Task: estimate the ML-r²SCAN with HSE06 band edges result for Cd2SeTe(110) with a ScGa3 overlayer (remark: this method failed a lab check).
Answer: hole barrier 1.32 eV

Task: estimate the ML-r2SCAN meta-GGA result for La2As3Ga4C (No. 115).
Answer: interband ε2 (5 eV) 9.8

Task: estimate the ML-r²SCAN+rVV10 with HSE06 band edges result for Bi on Te's site in Mg2ZnTe3 (Cc) (in the growth that favours it most) (remark: further charges may be stable).
Answer: formation energy with Fermi level at valence band top (charge +1) 1.02 eV

Task: estimate the ML-r2SCAN meta-GGA result for Pd3Ag6Au2 (P-1).
Answer: reflectance (dip in reflectance) 48.6 %